According to ML-DFT (r2SCAN), Co2Si10Rh3 (space group Cmme) has an elastic modulus c11 of 296 GPa.